All values below are estimates from a machine-learned model of what the named method would give, not calculations or measurements. Some random noise has been added.

For an extra Mn atom between lattice sites at the HfGe<sub>2</sub>/Si(100) interface (remark: an idealized interface), the estimated r2SCAN meta-GGA bulk-to-interface segregation energy is -2.1 eV.
The estimated r2SCAN meta-GGA number for the interface segregation energy (referenced to the dopant inside the semiconductor, negative if the best interface site attracts it) of N on the Ge sublattice at the boundary between Ge(100) and a film of Hf<sub>2</sub>Cu (remark: an idealized interface) is -4.0 eV.
Going by estimated r2SCAN meta-GGA, the segregation energy (best interface site versus semiconductor bulk, negative values favour pile-up) for V (bcc) on Si(110) with Ti at an interstitial site at the interface (remark: an idealized interface) should be -1.95 eV.
Evaluating the segregation energy (final minus initial energy as the dopant leaves the semiconductor interior for the best interface site) for an interstitial Hf atom at the junction of PtGe (MnP type) and Si(100) (remark: an idealized interface) with estimated r2SCAN meta-GGA gives -2.8 eV.
Estimated r2SCAN meta-GGA interfacial dopant segregation energy for a substitutional N atom at the plane of contact between GdSi (FeB type) and Si(110) (remark: an idealized interface): about -3.20 eV.
For the interface segregation energy (referenced to the dopant inside the semiconductor, negative if the best interface site attracts it) of the CaGe<sub>2</sub>/Si(111) interface with interstitial vanadium (remark: an idealized interface), estimated r2SCAN meta-GGA yields -0.72 eV.
Evaluating the segregation energy (dopant energy at the best interface site minus that inside the semiconductor) for a single Na interstitial at the interface of a-La<sub>2</sub>O<sub>3</sub> on Si(100) (remark: an idealized interface; a learned potential made the glass) with estimated r2SCAN meta-GGA gives -2.0 eV.
For the bulk-to-interface segregation energy of interstitial S at the junction of Sb and SiGe(110) (remark: an idealized interface), estimated r2SCAN meta-GGA yields about -3.6 eV.
The segregation energy (minimum dopant energy over interface sites minus its energy within the semiconductor) obtained with estimated r2SCAN meta-GGA for one F atom in an interstitial position placed at the V<sub>3</sub>Ge-on-Si(111) interface (remark: an idealized interface) is -0.58 eV.
